These calculated values have been blurred a little, so none is exact.

For gold in molybdenum at 750 K, approximate r²SCAN gives the E$_{seg}$,min as about -1.87 eV.
Using approximate r²SCAN, we find that the impurity segregation energy (interface minus bulk Si$_{0.5}$Ge$_{0.5}$) for an interstitial Li atom at the Si$_{0.5}$Ge$_{0.5}$-on-Si(110) interface (0.6×10¹⁴ per cm²) (remark: the alloy is an ordered stand-in) is about 0.01 eV.
When the Al–F complex (Al$_{Ti}$–F$_{O}$) in anatase (titanium dioxide) (remark: the host may rearrange around Al_Ti(+1)) is treated with approximate HSE, the association energy (energy released on pairing) for Fermi level at the host's own trapped hole's level is about -0.5 eV.
Our approximate r²SCAN estimate of the unrelaxed work of separation for IrRu on amorphous HfSiO4 (remark: a learned potential made the glass) is about 1.2 J/m^2.
The entry for the Na–vacancy complex (Na$_{Sn}$–V$_{Sn}$) in tetragonal tin monoxide records the approximate r²SCAN minimum computed energy of the pair at 4.94 Å relative to the pair at its shortest separation (total charge -3) as 0.1 eV.
Our approximate r²SCAN+rVV10 with HSE06 band edges estimate of the CBO (PbO − Ca(OH)$_2$) for the 2D heterostructure PbO/Ca(OH)$_2$ is -1.02 eV.
Approximate r²SCAN | Ti migration by the interstitial mechanism in WS2 (P63/mmc, bulk 2H, charge +2, unpaired electrons: 2) (remark: r2SCAN's barrier changed by -0.15 eV from the smaller supercell to the larger, so it may not be converged in the cell's size) | ΔE$_m$ for migration in the (0 0 1) plane | 1.04 eV
